To the reader: each result here is what a machine-learned model estimates the named functional would give, not a calculation or measurement. Some random noise has been added.

With the ML-estimated r²SCAN functional, the bulk-to-interface segregation energy for one ruthenium atom in an interstitial position at the W₅Si₃ (W5Si3 type)/Si(111) interface (remark: an idealized interface) works out to -2.92 eV.
Q: What is the ML-estimated r²SCAN bulk-to-interface segregation energy for one fluorine atom in an interstitial position located at the SiGe(110)/W boundary (remark: an idealized interface)? A: about -0.8 eV.
When one nickel atom in an interstitial position at the interface between Hf₃Si₂ and Si(111) (remark: an idealized interface) is treated with ML-estimated r²SCAN, the interface segregation energy is -1.30 eV.
Evaluating the interfacial dopant segregation energy for ScPd₃ (relaxed from COD 1523568) on Ge(111) with one indium atom in place of a host Ge atom at the interface (remark: an idealized interface) with ML-estimated r²SCAN gives -0.5 eV.
According to ML-estimated r²SCAN, the interface segregation energy (lowest-energy interface site minus semiconductor bulk site) for substitutional carbon on the Ge site at the interface of Al₂Si₂O₇ on Ge(001) (remark: an idealized interface; a learned potential made the glass) equals -0.3 eV.
We consider magnesium on the Si sublattice located at the Si(001)/Tb₂O₃ boundary (remark: an idealized interface; a learned potential made the glass), for which the ML-estimated r²SCAN solute segregation energy (energy with the dopant at its preferred interface site less that with it in the semiconductor) is -1.5 eV.
The ML-estimated r²SCAN value of the interfacial dopant segregation energy for an extra oxygen atom between lattice sites at the interface of W on Si(110) (remark: an idealized interface) is -0.9 eV.
If ML-estimated r²SCAN is used for zinc at an interstitial site where Li (bcc) meets Si(001) (remark: an idealized interface), the resulting bulk-to-interface transfer energy (dopant energy at the best interface site minus that in the semiconductor) is -2.2 eV.
In ML-estimated r²SCAN, the bulk-to-interface segregation energy associated with an extra carbon atom between lattice sites at the interface of Si(001) with an overlayer of Sb (remark: an idealized interface) is -0.88 eV.
If you need the interface segregation energy (lowest-energy interface site minus semiconductor bulk site) for aluminum at an interstitial site at an interface site in the Y₃Si₅/SiGe(001) stack (remark: an idealized interface), ML-estimated r²SCAN gives -2.47 eV.
Evaluating the segregation energy (negative when the best interface site is more stable than a site inside the semiconductor) for the AuCu (relaxed from COD 9004223)/Si(001) interface with the Co_i defect (remark: an idealized interface) with ML-estimated r²SCAN gives -0.86 eV.
For the interface segregation energy (lowest-energy interface site minus semiconductor bulk site) of an interface between TaGe₂ and Si(110) containing a substitutional gallium atom (remark: an idealized interface), ML-estimated r²SCAN yields about -1.0 eV.
The ML-estimated r²SCAN data give the segregation energy per dopant atom for the tellurium-on-Ge substitution at the buried interface of Y₃Si₅ (AlB2 type with ordered vacancies)-covered Ge(110) (remark: an idealized interface) as -3.5 eV.
If you need the segregation energy (dopant energy at the best interface site minus that inside the semiconductor) for In (body-centred tetragonal) on Si(111) with the manganese interstitial at the interface (remark: an idealized interface), ML-estimated r²SCAN gives about -0.8 eV.
Modelling an interstitial boron atom at the junction of NiSi₂ (fluorite type) and Si(110) (remark: an idealized interface) with ML-estimated r²SCAN, one finds that the best-site segregation energy (interface minus semiconductor interior) is -2.1 eV.
